Surrogate-model predictions

At the ML-r2SCAN+rVV10 level, CoSi(111) on top of Ti3AlC(111) shows a work of separation of 5.12 J/m².